Estimates, from a fitted model

# ML-estimated atomic volume [Å³]
TiH2PbSe2O10: 12.6
Na2Ba2Al2PO4F9: 12.9
SbH<sub>10</sub>C<sub>5</sub>S<sub>2</sub>Br<sub>2</sub>N: 13.8
CuP2H8C2O6F2: 9.6
Ba3Nb(TaN)3: 21
CuH<sub>3</sub>PCl: 13.8
Zr<sub>0.5</sub>Gd<sub>0.5</sub>C: 14.7
Fe<sub>6</sub>Be<sub>2</sub>Zr<sub>3</sub>SeS<sub>13</sub>: 18.2
MoSe<sub>4</sub>Br: 26
Al0.06Co0.94Rh2O4: 10.9
CoVBaN<sub>2</sub>O<sub>9</sub>: 13.0
B<sub>2</sub>LaBiO<sub>6</sub>: 12.6
SeHC<sub>5</sub>ClO: 14.9
In<sub>4</sub>Na<sub>3</sub>H<sub>9</sub>N<sub>8</sub>: 12.1
Fe2BiSeO3F5: 13.9
AuH<sub>2</sub>BrO<sub>5</sub> (space group Pbca, No. 61): 12.8
In<sub>5</sub>Pr<sub>3</sub>Se<sub>12</sub>: 26
H12PbC4Br4Tl2: 15.6
H6WN3CO3Cl: 11.5
ErSi<sub>3</sub>Co: 15.6
H8WN2O4: 9.2
S3Mn4: 16.6
BaClF<sub>10</sub>: 14.9
ErFe3Co4O12: 9.6